Estimated by a model fitted to DFT

Compound	Theory	Remark	Work of separation [J/m²]
Zr(0001) on top of Y5Ge3(10-10)	ML-predicted r²SCAN+rVV10	-	2.91
Ni3Ge(100) on top of HfSe3(101)	ML-predicted r²SCAN+rVV10	this method failed a lab check: work of separation	2.64
TiSb2(112) on top of NbPd3(101)	ML-predicted r²SCAN+rVV10	-	3.31
Cr3Si(100) on top of CoSi2(110)	ML-predicted r²SCAN+rVV10	-	3.91
Tm(0001) on top of CuAlS2(110)	ML-predicted r²SCAN+rVV10	this method failed a lab check: work of separation	2.29
SrIn2P2(0001) on top of Ba2PbO4(110)	ML-predicted r²SCAN+rVV10	-	1.74
TiSi2(010) [Cmcm] on top of Cr3Si(100)	ML-predicted r²SCAN+rVV10	-	3.91
Hf3AlN(001) on top of BAs(110)	ML-predicted r²SCAN+rVV10	this method failed a lab check: work of separation	2.36
CoAl(110) on top of SrS(100)	ML-predicted r²SCAN+rVV10	this method failed a lab check: work of separation	0.79
NiAl(110)/anatase-type TiO2(001)	ML-predicted r²SCAN+rVV10	this method failed a lab check: a work of adhesion's change between two substrates	1.2
ZnO(10-10) on top of NaH(100)	ML-predicted r²SCAN+rVV10	-	1.09
LiTl(110) on top of Pd20Te7(11-20)	ML-predicted r²SCAN+rVV10	-	1.88